# Estimates from a network trained on simulations for materials that may not exist (not first-principles results)

We ran ML-r2SCAN meta-GGA on Ca3YSc2Ta3Tl6 (I-4m2) and found that its ε_2 at 2 eV excluding the intraband (Drude) term is 19.2. When Pt2Ca3Si4 (C2/m) is calculated with ML-r2SCAN meta-GGA, the ε_2 at 2 eV excluding the intraband (Drude) term is 12.4. When BiO (bismuth monoxide) (Fm-3m) is calculated with ML-r2SCAN meta-GGA, the ε_2 at 2 eV excluding the intraband (Drude) term is 0.84. We ran ML-r2SCAN meta-GGA on Ti3Cu3Pd3Pt10 (Pm) and found that its ε_2 at 2 eV excluding the intraband (Drude) term is 35.4. We ran ML-r2SCAN meta-GGA on Ni2AgS4 (Fd-3m) and found that its ε_2 at 2 eV excluding the intraband (Drude) term is 14.5. When Sc3Ag4InCa2 (P-4m2) is calculated with ML-r2SCAN meta-GGA, the ε_2 at 2 eV excluding the intraband (Drude) term is 10.9. When Ir2Pt3Ni (P-3m1) is calculated with ML-r2SCAN meta-GGA, the ε_2 at 2 eV excluding the intraband (Drude) term is 24.4. When MgPd6Sb (P2/m) is calculated with ML-r2SCAN meta-GGA, the ε_2 at 2 eV excluding the intraband (Drude) term is 21.2. When CaLi2 (P63/mmc) is calculated with ML-r2SCAN meta-GGA, the ε_2 at 2 eV excluding the intraband (Drude) term is 1.17. When Sn2Pd2Eu (P4/nmm) is calculated with ML-r2SCAN meta-GGA, the ε_2 at 2 eV excluding the intraband (Drude) term is 9.7. We ran ML-r²SCAN+rVV10 on Gd9Sb5O5 (P4/n) and found that its ε_2 at 2 eV excluding the intraband (Drude) term is 5.34. When Pd4Sb2Sn3 (P-1) is calculated with ML-r2SCAN meta-GGA, the ε_2 at 2 eV excluding the intraband (Drude) term is 21.2.